Provenance: each value below was estimated by a machine-learned model emulating the named method, and none was calculated or measured. Some random noise has been added.

In the case of an interstitial Fe atom neighboring an interstitial Zr atom (Fe(i)–Zr(i)) in 2H-WS2, the binding energy (positive if they attract) (between neutral defects) from ML-estimated hybrid DFT (HSE06) is 1.0 eV.
We consider Pt on Ga's site next to interstitial vanadium in CuAu-I ordered InGaAs2 (P-4m2, an ordered alloy), for which the ML-estimated hybrid DFT (HSE06) binding energy of the complex for neutral defects (positive means attraction) is about 1.3 eV.
The ML-estimated hybrid DFT (HSE06) prediction for the binding energy (positive if they attract) (between neutral defects) of sulfur replacing fluorine next to zirconium replacing calcium in calcium fluoride (Fm-3m) is 6.0 eV.
Within the ML-estimated hybrid DFT (HSE06) approximation, the pairing energy (energy released on pairing) for neutral pair from neutral constituents for the Sc-Ta pair (Sc_B–Ta_i) in boron nitride (BN) (F-43m) takes the value 0.8 eV.
What does ML-estimated hybrid DFT (HSE06) give for the pairing energy (isolated neutral defects minus neutral pair, positive if bound) of a single Mo vacancy in the first coordination shell of the B_Mo substitutional defect in MoS2 monolayer? 1.6 eV.
System: a Ti atom occupying a Ga lattice site complexed with an interstitial S atom in CuAu-type In0.5Ga0.5As (an ordered alloy); functional: ML-estimated hybrid DFT (HSE06); binding energy (positive if they attract) (between neutral defects): 1.24 eV.
As for a Co interstitial defect next to a vanadium interstitial defect in 3C-gallium(III) phosphide, the pair binding energy (positive = bound) for neutral defects with ML-estimated hybrid DFT (HSE06) comes out at about 1.0 eV.
ML-estimated hybrid DFT (HSE06) predicts the binding energy (positive if they attract) (between neutral defects) for the complex formed by a substitutional Sn impurity at the Ti site and a substitutional P impurity at the O site in anatase (TiO₂) to be 0.3 eV.
Using ML-estimated hybrid DFT (HSE06), we find that the E_bind (neutral defects, positive means attraction) for an interstitial sodium atom neighboring indium at the tungsten position in 2H-WSe2 is 1.6 eV.
We consider a pair made of the vanadium interstitial and the Cr interstitial in cubic zinc telluride, for which the ML-estimated hybrid DFT (HSE06) binding energy for neutral pair from neutral constituents (> 0 is attractive) is about 3.11 eV.
The predicted pair binding energy for neutral defects (positive if bound) for the complex formed by a silver interstitial defect and a sulfur interstitial defect (Ag_{i}–S_{i}) in bixbyite In2O3 (#206), using ML-estimated hybrid DFT (HSE06), is 1.16 eV.
We consider the As_Zr-Nb_Zr complex in ZrSiO4 (I41/amd), for which the ML-estimated hybrid DFT (HSE06) Eb for neutral defects (positive if bound) is 1.8 eV.
With exchange and correlation described by ML-estimated hybrid DFT (HSE06), the pair binding energy (neutral pair from neutral constituents, positive if bound) for the carbon-hafnium pair (C_S–Hfᵢ) in zinc-blende ZnS is 5.60 eV.
Within the ML-estimated hybrid DFT (HSE06) approximation, the pair binding energy (energy released on pairing) for neutral defects for the complex formed by a H-on-O substitution and a Ca-on-Ti substitution in anatase TiO2 takes the value 1.3 eV.
Using ML-estimated hybrid DFT (HSE06), we find that the binding energy of the complex (neutral pair from neutral constituents, positive = bound) for a H$_{i}$-Zr$_{i}$ pair in tungstenite (tungsten disulfide) (#194) is about 0.9 eV.
Result for the La–Pt complex (La_Be–Pt_i) in wurtzite BeO, ML-estimated hybrid DFT (HSE06) level, binding energy (positive if they attract) (between neutral defects): 2.07 eV.
System: an added Ru atom on top of the layer immediately neighbouring an adsorbed S atom in MoSe2 monolayer; functional: ML-estimated hybrid DFT (HSE06); defect-pair binding energy (all species neutral, positive for attraction): about 2.6 eV.
